Within ML-r2SCAN+rVV10, amorphous Ta58Ti42 oxide (remark: a learned potential made the glass) is found to have a Young's modulus of 99 GPa.

Within an ML model of a dielectric-dependent hybrid with spin–orbit coupling, PbHfO3/KNbO3 on KTaO3(001) (remark: this method failed a lab check) is found to have an electron barrier from the first layer into the second of -0.9 eV.

Within ML-hybrid DFT (HSE06), a (110) slab of Li2MgGeO4 (lithium magnesium germanate) [Pmn21] (from the bulk band edges) is found to have an ionization potential of 7.1 eV.

amorphous In86Ge8Hf6 oxide was studied in ML-DFT (r2SCAN) (remark: a learned potential made the glass), where its static dielectric constant equals 16.

the Nb (110)/1L α-In2Se3 (tetrahedral In down) junction was studied in ML-r2SCAN+rVV10 with HSE06 band edges (remark: this method failed a lab check), where its electron barrier equals 0.5 eV.

Within ML-r2SCAN+rVV10, a film of ZrGeO4 (103) on ZnIn2Te4 (100) (remark: this method failed a lab check) is found to have a work of separation of 0.6 J/m².

Within an ML model of a dielectric-dependent hybrid with spin–orbit coupling, β-Al1.5In0.25Ga0.25O3/β-Al0.75Ga1.25O3 on β-Al0.75Ga1.25O3(010) (remark: this method failed a lab check) is found to have an electron barrier from the first layer into the second of -0.2 eV.

Within ML-r2SCAN+rVV10, the Os (0001)/1L ZrS3 junction is found to have a unrelaxed work of separation of 2.8 J/m².

Within ML-r2SCAN+rVV10, P4/mbm Mo3B2(100) on R-3m RbHoS2(0001) (remark: this method failed a lab check) is found to have a work of separation of 0.4 J/m².

HfMoZn4 [F-43m] was studied in ML-DFT (r2SCAN), where its energy of formation equals -0.2 eV per atom.

FePd2S4 [C2/m] was studied in ML-DFT (r2SCAN), where its bulk modulus equals 82 GPa.

Within ML-r2SCAN+rVV10 with HSE06 band edges, Bi(0001) on La2SiO5(−101) (X1 oxyorthosilicate structure) is found to have an electron barrier of 3.3 eV.

LaMgSc3Mn3Fe [I4/mmm] was studied in ML-DFT (r2SCAN), where its plasma frequency equals 2.1 eV.

Within ML-hybrid DFT (HSE06), the (10-1) surface of NiP3O11 [C2/c] (from the bulk band edges) is found to have an ionization potential of 10.2 eV.

Within ML-r2SCAN+rVV10 with HSE06 band edges, the Pt (111)/SrCO3 (001) contact (remark: this method failed a lab check) is found to have an electron barrier of 4.3 eV.

Within an ML model of the study of adsorption in HSE06+D4 (starting from r2SCAN+rVV10's structures), the (110) surface of SrZn3Te4 [P-43m] is found to have an adsorption energy of S by HSE06+D4 of 0.0 eV.

Within ML-r2SCAN+rVV10 with HSE06 band edges, Mg on In's site in InGaAs2 [I-42d] (remark: further charges may be stable) is found to have a transition level above valence band (0/-1) of 0.0 eV.

A (11-21) slab of P3Rh2Cd3 [P-62m] was studied in ML-RPBE, where its adsorption energy of O by RPBE equals 0.0 eV.

Within ML-r2SCAN with HSE06's shift, glassy Sn–As–Te (13 at.% Sn, 53 at.% As and 34 at.% Te) (remark: a learned potential made the glass; this method failed a lab check) is found to have a predicted Tauc gap of 0.4 eV.

Within ML-DFT (r2SCAN), glassy germanium silicon oxide (Si/(Ge+Si) = 0.46) (remark: a learned potential made the glass) is found to have a static dielectric constant of 4.7.

Zr3In [I4/mmm] was studied in ML-DFT (PBEsol), where its predicted band gap equals 0.0 eV.

Within ML-DFT (r2SCAN), a (101) slab of MnO (manganous oxide) [I-4m2] is found to have an ionization potential of 4.0 eV.

Cd3Ga2Si2As4S4 [P-1] was studied in ML-r2SCAN and r2SCAN+rVV10, where its static permittivity equals 11.

melt-quenched amorphous W–Pt–Al (76 at.% W, 16 at.% Pt and 8 at.% Al) was studied in ML-DFT (r2SCAN) (remark: a learned potential made the glass), where its formation energy equals 0.2 eV/atom.